Estimates for ideal, clean interfaces

## Fm-3m Ni(111) on Fm-3m YSb(100)
estimated r2SCAN+rVV10 results
work of separation: 2.4 J/m²

## P6<sub>3</sub>/mmc MoS<sub>2</sub> (0001) on top of F-43m GaP (100)
estimated r2SCAN+rVV10 results
work of separation: 0.3 J/m²